Surrogate-model predictions

P63/mmc Ti2AlN(0001) on P63/mmc V2GaC(0001)
functional: ML-estimated r2SCAN+rVV10
ideal work of separation: 5.86 J m-2

P6/mmm LaCu2(0001) on Pm-3m TiIr3(110)
functional: ML-estimated r2SCAN+rVV10
ideal work of separation: 4.28 J m-2

film of I4/mmm TiAl3(101) on R-3c InBO3(10-14)
functional: ML-estimated r2SCAN+rVV10
remark: this method failed a lab check: work of separation
ideal work of separation: 1.96 J m-2

C2/c LiTa3O8(110) on Immm RbO(001)
functional: ML-estimated r2SCAN+rVV10
ideal work of separation: 0.58 J m-2

film of P6_3/mmc Tl(10-10) on P6_3/mmc WSe2(0001)
functional: ML-estimated r2SCAN+rVV10
remark: this method failed a lab check: work of separation
ideal work of separation: 0.46 J m-2

film of Imm2 Cu2SnTe3(101) on R-3m Ge4As2Te7(0001)
functional: ML-estimated r2SCAN+rVV10
remark: this method failed a lab check: work of separation
ideal work of separation: 0.46 J m-2

film of P6_3/mmc Co(10-11) on I4/mmm TiAl3(001)
functional: ML-estimated r2SCAN+rVV10
ideal work of separation: 4.2 J m-2

Pm-3n Mo3Si(110) on R-3m RbHoSe2(10-11)
functional: ML-estimated r2SCAN+rVV10
remark: this method failed a lab check: work of separation
ideal work of separation: 1.57 J m-2

film of Fm-3m TaC(100) on P2_12_12_1 BeO2H2(001)
functional: ML-estimated r2SCAN+rVV10
remark: this method failed a lab check: work of separation
ideal work of separation: 0.85 J m-2

film of P6_3/mmc Hf(0001) on I-42d CuGaS2(101)
functional: ML-estimated r2SCAN+rVV10
remark: this method failed a lab check: work of separation
ideal work of separation: 2.66 J m-2

film of Cmcm Hf3AlN(001) on Pnnm Zr2Se(010)
functional: ML-estimated r2SCAN+rVV10
ideal work of separation: 2.8 J m-2

Fm-3m Ir2P(111) on Pm-3m PrB6(111)
functional: ML-estimated r2SCAN+rVV10
ideal work of separation: 2.6 J m-2

film of P4mm BaTiO3(110) on Fm-3m ThO2(110)
functional: ML-estimated r2SCAN+rVV10
ideal work of separation: 1.47 J m-2

film of P4/nmm WO3(001) on F-43m ZrCoBi(100)
functional: ML-estimated r2SCAN+rVV10
ideal work of separation: 1.48 J m-2

P4/mbm YB4(001) on Fm-3m Pt(111)
functional: ML-estimated r2SCAN+rVV10
ideal work of separation: 4.37 J m-2

film of I4_1md NbP(001) on I-42d MgGeAs2(110)
functional: ML-estimated r2SCAN+rVV10
remark: this method failed a lab check: work of separation
ideal work of separation: 2.68 J m-2

film of P6_3/mmc Nb2AlC(0001) on Pm-3m MgAu(111)
functional: ML-estimated r2SCAN+rVV10
ideal work of separation: 3.21 J m-2

Pmn21 TaIrTe4(001) on I4/mmm WSi2(001)
functional: ML-estimated r2SCAN+rVV10
ideal work of separation: 0.82 J m-2

Bi(0001) on top of Al-terminated Ti2AlN(0001)
functional: ML-estimated r2SCAN+rVV10
remark: this method has passed no lab check, and failed one on pairs that react
ideal work of separation: 0.73 J m-2

Pnma PdSi(101) on Im-3m W(110)
functional: ML-estimated r2SCAN+rVV10
ideal work of separation: 4.1 J m-2

Fm-3m Cu(100) on R-3m BaNiF6(10-10)
functional: ML-estimated r2SCAN+rVV10
remark: this method failed a lab check: work of separation
ideal work of separation: 1.4 J m-2

film of P6_3/mmc AuSn(10-10) on I4/mmm Y2BiO2(103)
functional: ML-estimated r2SCAN+rVV10
ideal work of separation: 0.89 J m-2

film of P4/nmm LaOF(001) on Cmce LaOS(201)
functional: ML-estimated r2SCAN+rVV10
ideal work of separation: 1.32 J m-2

film of Ccce AuSn4(010) on Cmcm VB(010)
functional: ML-estimated r2SCAN+rVV10
ideal work of separation: 3.2 J m-2

Ce(001) on top of polar orthorhombic hafnia-structured HfO2(210)
functional: ML-estimated r2SCAN+rVV10
remark: this method failed a lab check: a work of adhesion's change between two substrates
ideal work of separation: 1.82 J m-2

film of Im-3m Nb(110) on Pmmn Cu3Sn(100)
functional: ML-estimated r2SCAN+rVV10
ideal work of separation: 3.38 J m-2

film of I4/mmm ZrH2(101) on Pca2_1 ZrO2(100)
functional: ML-estimated r2SCAN+rVV10
remark: this method failed a lab check: work of separation
ideal work of separation: 1.56 J m-2

film of Pm-3n Nb3Te(100) on Pbcn Rh2O3(100)
functional: ML-estimated r2SCAN+rVV10
remark: this method failed a lab check: work of separation
ideal work of separation: 4.56 J m-2

film of Pm-3m TiRe(111) on Fm-3m Yb(100)
functional: ML-estimated r2SCAN+rVV10
ideal work of separation: 2.97 J m-2

film of Pm-3m Ca3BiN(100) on Pnna GeAsSe(001)
functional: ML-estimated r2SCAN+rVV10
ideal work of separation: 0.86 J m-2

Sb(0001) on top of V-terminated V3Si(001)
functional: ML-estimated r2SCAN+rVV10
remark: this method has passed no lab check, and failed one on pairs that react
ideal work of separation: 2.2 J m-2

Fm-3m CeO2(111) on P-6c2 BaTiSi3O9(0001)
functional: ML-estimated r2SCAN+rVV10
ideal work of separation: 1.55 J m-2